Values estimated by a neural network (not simulated directly).

amorphous Ge₄₁Te₁₂Se₄₇ was studied in ML-r2SCAN (remark: a learned potential made the glass), where its static relative permittivity equals 16.1.